# Neural-network predictions for known or invented materials

With ML-hybrid DFT (HSE06), we obtain for monoclinic C12H9Cl2CuN3S in Cc a predicted E_gap of 2.78 eV.

With ML-hybrid DFT (HSE06), we obtain for tetragonal Cs3Pb2Cl7 in I4/mmm a predicted E_gap of 3.08 eV.

Calculations on orthorhombic MnAsS2Br in Pnma with ML-hybrid DFT (HSE06) yield a predicted E_gap of 2.52 eV.

Calculations on orthorhombic Sr3ZnO4 in Cmmm with ML-hybrid DFT (HSE06) yield a predicted E_gap of 3.63 eV.

With ML-hybrid DFT (HSE06), we obtain for orthorhombic Sr2HgSb2 in Cmc21 a predicted E_gap of 0.51 eV.

Calculations on orthorhombic Na2GdTe7ClF8 in P212121 with ML-DD-r²SCANH with spin-orbit coupling yield a predicted E_gap of 1.98 eV.

With ML-hybrid DFT (HSE06), we obtain for La2Y6PtO13 in C2/c a predicted E_gap of 3.41 eV.

With ML-hybrid DFT (HSE06), we obtain for SrWON2 in P32 a predicted E_gap of 1.93 eV.

Calculations on monoclinic Ca2Ag2Bi2SeO2F6 in Pm with ML-DD-RSH-CAM with spin-orbit coupling yield a predicted E_gap of 3.10 eV.

With ML-hybrid DFT (HSE06), we obtain for trigonal KMnAtO6 in P312 a predicted E_gap of 2.70 eV.

Calculations on MnS2 in P-3m1 with ML-HSE06+D3 yield a predicted E_gap of 0.60 eV.

Calculations on monoclinic BaAl2P2 in C2/m with ML-hybrid DFT (HSE06) yield a predicted E_gap of 0.47 eV.

With ML-hybrid DFT (HSE06), we obtain for rhombohedral Ca2SnI6 in R-3m a predicted E_gap of 3.18 eV.

Calculations on orthorhombic Ba2ZrOSe3 in Immm with ML-hybrid DFT (HSE06) yield a predicted E_gap of 1.63 eV.

With ML-hybrid DFT (HSE06), we obtain for monoclinic Na2MgPbSi4O12 in C2 a predicted E_gap of 4.14 eV.

With ML-hybrid DFT (HSE06), we obtain for trigonal TaVCr2S8 in P-3m1 a predicted E_gap of 0.00 eV.